ML-r²SCAN gives Er2Pt deposited on β-Ga2O3(100) an interfacial energy of -5.00 J/m^2.

ML-r²SCAN gives Gd on diamond(001) an interfacial energy of 2.11 J/m^2.

ML-r²SCAN predicts that AuAl2 on Si(111), with segregated Ga has an interfacial energy of 0.80 J/m^2.

ML-r²SCAN gives LaSe on AlGaSb2(001) an interfacial energy of 0.22 J/m^2.

ML-r²SCAN gives YIr deposited on β-Ga2O3(100) an interfacial energy of -2.92 J/m^2.

ML-r²SCAN gives CaAl2 deposited on 4H-SiC(0001) an interfacial energy of 1.46 J/m^2.

ML-r²SCAN gives Pd deposited on GaP(110) an interfacial energy of -1.73 J/m^2.

ML-r²SCAN gives Ru2Si on InAlP2(001) an interfacial energy of 0.73 J/m^2.

ML-r²SCAN gives La deposited on AlSb(001) an interfacial energy of -2.72 J/m^2.

ML-r²SCAN predicts that Mg2La deposited on AlN(10-10) has an interfacial energy of 1.35 J/m^2.

ML-r²SCAN predicts that Pd5In3 deposited on Ge(111) has an interfacial energy of 0.45 J/m^2.

ML-r²SCAN gives PdSb deposited on AlGaSb2(001) an interfacial energy of 0.48 J/m^2.

ML-r²SCAN gives ZrOs deposited on GaSb(110) an interfacial energy of 0.56 J/m^2.

ML-r²SCAN gives HfGa2 deposited on InP(001) an interfacial energy of 0.50 J/m^2.

ML-r²SCAN gives OsB2 deposited on H-terminated diamond(111) an interfacial energy of 1.43 J/m^2.

ML-r²SCAN gives ErGa2 deposited on Ge(110) an interfacial energy of 0.40 J/m^2.